These calculated values have been blurred a little, so none is exact

We ran approximate HSE06 on nitrogen hopping between interstitial positions in corundum alumina (q=-3) and found that its migration barrier for 3D percolation is 2.27 eV.
We ran approximate r2SCAN on arsenic hopping between interstitial positions in garnet YAG (q=-1) (remark: In r2SCAN a form with the displaced host atom further from the guest, or the host further rearranged, lies up to 0.4 eV below the lowest compact form; The lowest form's or the saddle's largest moves, in the smaller cell and then in HSE06, add up to over 0.8 Å, so HSE06's value is less sure) and found that its migration barrier for 3D percolation is 0.83 eV.
We ran approximate r2SCAN on vacancy-assisted diffusion of substitutional gallium on aluminum sites in wurtzite aluminum nitride (q=-3) and found that its migration barrier within the (0 0 1) plane is 2.22 eV.
When palladium hopping between interstitial positions in bixbyite scandium oxide (q=0) is calculated with approximate r2SCAN, the migration barrier for 3D percolation is 0.31 eV.
We ran approximate HSE06 on phosphorus hopping between interstitial positions in α-quartz germanium dioxide (q=+5) and found that its migration energy (Em) parallel to [0 0 1] is 2.27 eV.
We ran approximate r2SCAN on fluorine hopping between interstitial positions in α-quartz silica (q=-1) and found that its migration energy (Em) parallel to [0 0 1] is 0.41 eV.